Estimated by a model fitted to DFT

cubic CdTe, complex of one N atom in place of a host Te atom and As occupying one Cd site at nearest-neighbour separation by ML-predicted HSE06 -> pair binding energy for a Fermi level at mid-gap 0.64 eV
diamond cubic Si (Fd-3m), Te_Si substitution paired with a chromium interstitial by ML-HSE06 -> binding energy (positive if they attract) (Te_Si(0) + Cr_i(+1) → Te_Si–Cr_i(+1)) 0.71 eV
4H-SiC, substitutional Sc on the C sublattice paired with interstitial F by surrogate HSE06 -> defect-pair binding energy for Sc_C(+1) + F_i(-1) → Sc_C–F_i(0) 1.93 eV
InGaZnO4 (P2/m), Re on In's site next to S on O's site, an ordered alloy by surrogate HSE06 -> complex binding energy with E_F at the conduction band's bottom 0.27 eV
rock-salt MgO, 1NN complex of one Ge atom in place of a host Mg atom with a single H interstitial by estimated HSE06 -> binding energy (attraction positive) for Ge_Mg(0) + H_i(-1) → Ge_Mg–H_i(-1) 1.16 eV
wurtzite GaN, Li_Ga-C_i complex by estimated HSE06 -> stabilization energy of the pair in Li_Ga(-1) + C_i(+2) → Li_Ga–C_i(+1) 3.43 eV
monoclinic HfO2, Ti substituting for Hf in the first coordination shell of the Cu_i defect by estimated HSE06 -> binding energy (positive if they attract) (Fermi level at mid-gap) 0.41 eV
2H-MoS$_2$ (P6$_3$/mmc), complex formed by phosphorus at the molybdenum position and interstitial vanadium by ML-hybrid DFT (HSE06) -> binding energy (positive if they attract) (P_Mo(-1) + vanadium_i(+2) → P_Mo–vanadium_i(+1)) 1.46 eV